compound & symmetry & system & method & surface energy [J/m2] \\
\hline
Hg₂SbH & I4̄2d, No. 122 & (116)-oriented surface & ML-r²SCAN+rVV10 & 0.3 \\
SrZn9Si2 & I41/amd & (112) surface & ML-DFT-r2SCAN & 0.9 \\
Pt₂Ag₁₇Cr₁₈O₄₃ & P6̄2m, No. 189 & (213̄0)-oriented surface & ML-DFT-r2SCAN & 1.3 \\
D019 Ir₃Mo & - & (202̄1)-oriented surface & ML-DFT-r2SCAN & 3.1 \\
Fe₇Sr₃B₂ & R3̄m, No. 166 & (101̄4)-oriented surface & ML-DFT-r2SCAN & 1.1 \\
Ca3SbP & Pm-3m & (210) surface & ML-r²SCAN+rVV10 & 0.9 \\
AlPd₄Cd₃ & I4/mmm, No. 139 & (001)-oriented surface & ML-DFT-r2SCAN & 1.2 \\
Pb3(BO3)2 & C2/m & (10-1) surface & ML-r²SCAN+rVV10 & 0.3 \\